Predictions of a model fitted to DFT for possibly hypothetical materials

ML-r²SCAN+U+rVV10 and HSE06 run on triclinic HgTa2I12 (P-1, triclinic) finished: static dielectric constant κ = 10.4
ML-r2SCAN meta-GGA run on rhombohedral Li3NSeO3 (R3c, rhombohedral), (11-20) surface plane, from the bulk band edges finished: IP = 5.91 eV
ML-r2SCAN meta-GGA run on trigonal ordered Ca1.5Sr0.5SiO4 (P-3m1, trigonal), (11-20) surface plane finished: IP = 5.35 eV
ML-r²SCAN+rVV10 run on SrClBr2 (C2/m) finished: estimated band gap Eg = 2.46 eV
ML-r²SCAN with hybrid band edges run on interface between a-Ge0.9Mg0.1O1.9 and InSb (remark: a learned potential made the glass; this method failed a lab check) finished: CBO (Ge0.9Mg0.1O1.9 relative to InSb) = 1.93 eV
ML-HSE06+D3 run on Ba2YGaS5 (Cm) finished: estimated band gap Eg = 2.66 eV
ML-HSE06 hybrid DFT run on magnesia, point defect Mn_Mg (remark: further charges may be stable) finished: E(-/0) - E_VBM = 6.03 eV
ML-r²SCAN+rVV10 run on a-Y2O3–ZrO2–TiO2–HfO2 (57.5 mol% Y2O3, 20.5 mol% ZrO2, 15.7 mol% TiO2, 6.3 mol% HfO2) (remark: a learned potential made the glass) finished: per-atom formation energy = -3.77 eV atom⁻¹
ML-r²SCAN with HSE06 band edges run on triclinic Zn3ZrTi2N6 (P1, triclinic), point defect Ga_Ti (remark: further charges may be stable) finished: E(-/0) - E_VBM = 0.24 eV
ML-HSE06 hybrid DFT run on monoclinic Ga4GeO8 (C2/m, monoclinic), point defect Sb_Ge (remark: further charges may be stable) finished: E(0/+) - E_VBM = 4.12 eV
ML-r2SCAN meta-GGA run on BaPt3O6 (Cmmm) finished: bulk elastic modulus = 186 GPa
ML-r²SCAN+rVV10 run on amorphous Fe51Y22Ba18Al9 oxide (remark: a learned potential made the glass) finished: elastic modulus (E) = 77 GPa
ML-r²SCAN with HSE06 band edges run on orthorhombic SrSnO2 (Pbca, orthorhombic), point defect Ce_Sr (remark: further charges may be stable) finished: E(0/+) - E_VBM = 2.36 eV
ML-r2SCAN meta-GGA run on rhombohedral PbY2MgO6 (R3, rhombohedral) finished: estimated band gap Eg = 2.72 eV
ML-r2SCAN meta-GGA run on RhTe on SiGe(110) finished: interface energy E_int = -0.22 J m⁻²
ML-HSE06 hybrid DFT run on trigonal In2AsPSe6 (P3, trigonal) finished: electronic contribution to the dielectric constant = 7.37